These calculated values have been blurred a little, so none is exact.

In the approximate hybrid DFT (HSE06) description of the La–Sc complex (La_Hf–Sc_Hf) in monoclinic HfO2 (remark: the host may rearrange around La_Hf–Sc_Hf(0)), the metastable acceptor level (0/−) below Ec is 4.1 eV.
For F on the S site (F_S) in molybdenite (MoS2) (P63/mmc), the donor level (+/0) above Ev at the approximate hybrid DFT (HSE06) level of theory is about 0.23 eV.
In the case of Vac_Cu-mediated Ti_Cu diffusion in Cu (Fm-3m, fcc), the solute-vacancy binding energy (positive = attractive) from approximate DFT (r2SCAN) is 0.10 eV.
Within the approximate r2SCAN+rVV10 with HSE06 band edges approximation, the electron barrier from Cu2CdSiSe4 into PbS for Cu2CdSiSe4(010) (Pmn21) with a lead sulfide (100) (Fm-3m) overlayer takes the value about 0.02 eV.
Method: approximate DFT (r2SCAN); property: energy on the Si site in the first atomic layer of Si0.75Ge0.25 relative to the main interface site; structure: Te substituting for Ge or Si at the Si/Si0.75Ge0.25(001) interface (sheet concentration of 1.66×10¹⁴ atoms/cm²) (remark: the alloy is an ordered stand-in); value: about 0.0 eV.
When S for Ge in plane 1 (site 3, with 1 Ti and 3 Si as neighbours) at a contact of amorphous Ti0.50(Si,Ge)0.50 on Si0.5Ge0.5, sample 21 is treated with approximate r2SCAN (VASP, relaxed), the shift in the Schottky barrier for electrons is 0.12 eV.
Evaluating the binding energy Eb (O_N⁺ + N_i⁻ -> (O_N-N_i)⁰, energy cost of separating the pair) for O on N's site next to interstitial N in wurtzite AlN (P63mc) with approximate hybrid DFT (HSE06) gives about 1.2 eV.
The approximate DFT (r2SCAN) result for the double acceptor level (−/2−) above Ev of the Mg–Ti complex (Mg_Si–Ti_Si) in 4H-SiC is about 0.8 eV.
For the Si0.75Ge0.25/Si(001) interface containing Cu interstitials (sheet concentration of 1.69×10¹⁴ atoms/cm²) (remark: the alloy is an ordered stand-in), the energy to transfer the dopant from the Si0.75Ge0.25 interior to the interface expected from approximate DFT (r2SCAN) is about -0.14 eV.
The short answer is that the approximate DFT (r2SCAN) energy of the lowest-lying structure found with net charge +1 and pair distance 4.34 Å, referenced to the closest pair for C on O's site next to Mo on In's site in bixbyite In2O3 (Ia-3) (remark: a level of C_O–Mo_In may be missing) is about 1.9 eV.
Within approximate r2SCAN+rVV10, the work per unit area to separate the interface into two free surfaces for silicon nitride (10-10) (P31c) on lead selenide (111) (Fm-3m) comes to 1.5 J m⁻².
For the F–Nb complex (F_O–Nb_Hf) in m-HfO2, approximate hybrid DFT (HSE06) gives the double donor level (2+/+) below Ec as about 2.55 eV.
The entry for the Hf–Si complex (Hf_La–Si_La) in A-La2O3 (remark: the host may rearrange around Hf_La–Si_La(+4)) records the approximate hybrid DFT (HSE06) transition level (4+/2+) below Ec as 4.91 eV.
